ML-r2SCAN+U gives TiScIrO6 (P-31c) (remark: without LO-TO splitting) a top optical phonon of 736 cm-1.
ML-r2SCAN+U and HSE06 gives Ra6Y2Fe4O15 (P2/c) a static permittivity of 20.
ML-r2SCAN meta-GGA predicts that Mo3P on AlGaAs2(001) has an interface energy of 1.2 J/m².
ML-r2SCAN meta-GGA gives amorphous Hf41B32Ti17Al10 oxide (remark: a learned potential made the glass) a static dielectric constant of 13.
ML-r2SCAN meta-GGA predicts that the (001) face of Si3P4 (I-42m) has an ionization energy of 5.4 eV.
ML-r2SCAN with HSE06 band edges predicts that VCoSi/F-terminated diamond(111) (remark: this method failed a lab check) has an electron barrier of 0.9 eV.
ML-r2SCAN+rVV10 with HSE06 band edges gives the P6_3/mmc V2AlC(0001)/P6_322 BaAl2O4(0001) interface (remark: this method failed a lab check) an electron barrier of 1.1 eV.
ML-r2SCAN meta-GGA predicts that the (201) face of Zr2NbFe5B2 (P4/mbm) has a work function of 4.0 eV.
ML-r2SCAN+rVV10 predicts that Y2Ti3Mo5O24 (P1) has a predicted band gap of 2.8 eV.
ML-r2SCAN+rVV10 with HSE06 band edges predicts that the VS2–1L PdS2 interface (remark: this method failed a lab check) has an electron barrier of 1.4 eV.
ML-r2SCAN meta-GGA gives CaLa3Zn9Ag3 (C2) a predicted band gap of 0.0 eV.
ML-HSE06 with spin-orbit coupling where it matters, averaged at 300 K, over all directions predicts that Ba2GaGeP (P2_1/m) has a mean hole mass in HSE06 of 0.23 mₑ.